Machine-learning estimates, not calculations

crystal; space group; system; method; result
zinc-blende CdTe; F-43m; Cl on Te's site next to interstitial N; surrogate HSE06 hybrid DFT; binding energy (positive if they attract) (Cl_Te(+1) + N_i(+1) → Cl_Te–N_i(+2)) 0.19 eV
zinc-blende SiGe; F-43m; P on Ge's site next to Zn on Si's site, an ordered alloy; ML-HSE06 hybrid DFT; binding energy (positive if they attract) (P_Ge(+1) + Zn_Si(-1) → P_Ge–Zn_Si(0)) 0.88 eV